Q: What does ML-HSE06 give for Ga9Ge11As14Se66 glass (at.%) (remark: a learned potential made the glass)?
A: The estimated gap without tail states is 2.2 eV.

Task: estimate the ML-r2SCAN+D3 result for amorphous Ga36Sb16S32Se16 (remark: a learned potential made the glass).
Answer: estimated gap without tail states 1.7 eV

Task: estimate the ML-r2SCAN result for amorphous Si43La33Mg18Ta6 oxide (remark: a learned potential made the glass).
Answer: estimated gap with tail states 4.4 eV

Q: What does ML-HSE06 give for Ga13As53Te6Se28 glass (at.%) (remark: a learned potential made the glass)?
A: The estimated gap without tail states is 1.8 eV.

Task: estimate the ML-r2SCAN result for Si0.68Ta0.25Al0.07O1.225N0.577 glass (remark: a learned potential made the glass).
Answer: estimated gap with tail states 2.5 eV

Task: estimate the ML-r2SCAN+D3 result for Al6Sb13Te81 glass (at.%) (remark: a learned potential made the glass).
Answer: estimated gap without tail states 0.9 eV

Q: What does ML-r2SCAN give for amorphous Si71Mg29 oxynitride with 14% N (remark: a learned potential made the glass)?
A: The estimated gap with tail states is 3.7 eV.

Task: estimate the ML-r2SCAN result for Al0.86Ti0.14O1.01N0.373 glass (remark: a learned potential made the glass).
Answer: estimated gap with tail states 2.4 eV

Q: What does ML-HSE06 give for amorphous As71Ti29 oxynitride with 37% N (remark: a learned potential made the glass)?
A: The estimated gap with tail states is 2.7 eV.

Q: What does ML-r2SCAN give for amorphous silicon aluminum titanium oxynitride (Al/(Si+Al+Ti) = 0.21, Ti/(Si+Al+Ti) = 0.04, N/(N+O) = 0.17) (remark: a learned potential made the glass)?
A: The estimated gap with tail states is 2.7 eV.

Task: estimate the ML-HSE06 result for amorphous Si63Sc37 oxide (remark: a learned potential made the glass).
Answer: estimated gap with tail states 5.6 eV

Task: estimate the ML-HSE06 result for amorphous As78La22 oxide (remark: a learned potential made the glass).
Answer: estimated gap with tail states 4.7 eV

Task: estimate the ML-r2SCAN+D3 result for Ga11Te24Se65 glass (at.%) (remark: a learned potential made the glass).
Answer: estimated gap without tail states 1.1 eV

Q: What does ML-HSE06 give for Ge5Si24Se57S14 glass (at.%) (remark: a learned potential made the glass)?
A: The estimated gap without tail states is 2.8 eV.

Task: estimate the ML-r2SCAN result for Si0.71Sr0.18Mg0.11O1.466N0.163 glass (remark: a learned potential made the glass).
Answer: estimated gap with tail states 3.8 eV

Q: What does ML-HSE06 give for (TiO2)0.591(La2O3)0.258(SiO2)0.151 glass (remark: a learned potential made the glass)?
A: The estimated gap with tail states is 4.6 eV.